Rough figures, taken from calculations and perturbed at random

Task: estimate the approximate HSE06 result for a single Hf atom replacing Al in the first coordination shell of the N_O substitutional defect in α-Al2O3.
Answer: transition level above valence band (-1/-2) 7.99 eV

Task: estimate the approximate HSE06 result for an extra O atom between lattice sites and one P atom in place of a host Ge atom side by side in zinc-blende SiGe (space group F-43m) (an ordered alloy).
Answer: equilibrium binding energy at mid-gap 0.27 eV